## intermetallic NiBi2 (C2/c, no. 15)
ML-r²SCAN results
mean linear thermal expansion at 300 K: 15.4 ppm/K

## Sr2LaIrO6 (strontium lanthanum iridium oxide) (P2_1/c, no. 14)
ML-r²SCAN results
mean linear thermal expansion at 300 K: 7.7 ppm/K

## NaTl2BiF6 (sodium thallium bismuth fluoride) (P2_1/c, no. 14)
ML-r²SCAN, quasi-harmonic to first order results
mean linear thermal expansion at 300 K by r2SCAN: 26.3 10⁻⁶/K

## Ti3CoNi3Pd2Au3 (Pmn2_1, no. 31)
ML-r²SCAN results
mean linear thermal expansion at 300 K: 11.4 ppm/K